The numbers that follow are not calculations or measurements: all are machine-learned estimates of what the specified method would give. Some random noise has been added.

For the relaxed film-substrate work of separation of the platinum(111)/lead fluoride (111) (fluorite type) interface with a sheet density of 8.3e14 Cl atoms per cm² (remark: this method failed a lab check: a work of adhesion's change between two substrates), estimated r²SCAN+rVV10 yields about 0.44 J m-2.
Note on the Ti_i defect at the boundary between germanium(110) and a film of niobium digermanide (remark: an idealized interface): solute segregation energy (energy with the dopant at its preferred interface site less that with it in the semiconductor) with estimated r2SCAN is about -3.1 eV.
Question: For an extra H atom between lattice sites attached to a single Bi3V defect in diamond-cubic Ge (Fd-3m), what is the trapping energy (energy released when the neutral cluster binds one more neutral interstitial) in estimated HSE06? Answer: 1.73 eV.
In the case of C incorporated on the S sublattice adjacent to vanadium incorporated on the Zn sublattice in zinc-blende ZnS (F-43m, cubic), the E_b for neutral pair from neutral constituents (isolated defects minus complex) from estimated HSE06 is 5.2 eV.
Using estimated HSE06, we find that the complex binding energy (neutral pair from neutral constituents, positive means attraction) for the Al_{i}-Hf_{i} complex in β-Si3N4 is 1.76 eV.
For the Sb–C complex (Sb_Si–Cᵢ) in zinc-blende SiGe (an ordered alloy), the estimated HSE06 E_bind (neutral pair from neutral constituents, positive = bound) is about 1.1 eV.
Applied to the gold(111)/silicon carbide (110) (zinc blende structure) interface after the addition of H at a coverage of 0.85 ML (remark: not checked against measurements), estimated r2SCAN gives the relaxed separation energy per unit area as about 0.1 J m-2.
Entry for palladium silicide (11-21) (Fe2P type) coated with silver(001), with Ti at 0.40 monolayer coverage at the boundary (remark: not checked against measurements): estimated r2SCAN relaxed film-substrate work of separation = about 2.39 J m-2.
For In occupying one Si site at the boundary between SiGe(001) and a film of chromium (bcc) (remark: an idealized interface), estimated r2SCAN gives the interfacial dopant segregation energy as -1.1 eV.
Here the relaxed adhesion energy (work per area to split the interface, minimized over which surface keeps the impurity) for the copper(111)-on-strontium fluoride (110) (fluorite type) interface carrying 1.2e15 atoms/cm² of Cl (remark: not checked against measurements) is given by estimated r2SCAN as 0.32 J m-2.
If you need the E$_{bind}$ (neutral defects, energy cost of separating the pair) for interstitial Nb next to interstitial O in cubic Y2O3 (Ia-3), estimated HSE06 gives 5.69 eV.
The short answer is that the estimated HSE06 neutral binding energy (referenced to the two isolated neutral defects, positive if pairing is favoured) for the nearest-neighbour configuration of a single Pt adatom and a single Mg atom replacing W in 1L tungsten diselenide is 2.2 eV.
For an overlayer of yttrium(0001) on magnesium oxide (001) (rock salt type) with 8.5 atoms/nm² of S at the buried interface (remark: not checked against measurements), the relaxed work of separation (cost per unit area of detaching the film, with the impurity on the more favourable face) expected from estimated r2SCAN is 0.3 J m-2.
